Machine-learning estimates, not calculations

| Crystal | Space group | System | Theory | Migration barrier [eV] |
|---|---|---|---|---|
| 4H-silicon carbide | P63mc | diffusion of interstitial Ta, q = +4 | estimated r²SCAN | 2.26 |
| zinc-blende ZnSe | F-43m | V(Se)-mediated Si(Se) diffusion, q = 0 | estimated r²SCAN | 1.9 |
| ZrO2 | P42/nmc | Ta migration by the interstitial mechanism, tetragonal, charge +3 | estimated r²SCAN | 1.94 |
| diamond-cubic silicon | Fd-3m | V(Si)-mediated W(Si) diffusion, q = -2 | surrogate HSE | 2.06 |
| Al2O3 | R-3c | Cd migration by the vacancy mechanism, corundum, on Al's site, paired with a vacancy of Al, charge -4 | ML-estimated HSE | 2.45 |
| ZrSiO4 | I41/amd | Ta migration by the interstitial mechanism, zircon-type, charge +2 | ML-predicted r²SCAN | 0.5 |
| rutile germania | P42/mnm | diffusion of interstitial In, q = +3 | ML-estimated r²SCAN | 0.64 |
| TaC | Fm-3m | In migration by the vacancy mechanism, rock-salt, on C's site, paired with a vacancy of C | estimated r²SCAN | 4.71 |
| SiO2 | P3221 | Re migration by the interstitial mechanism, α-quartz, charge 0 | estimated r²SCAN | 1.19 |
| bixbyite scandia | Ia-3 | V(Sc)-mediated Cd(Sc) diffusion, q = -4 | ML-r²SCAN | 2.37 |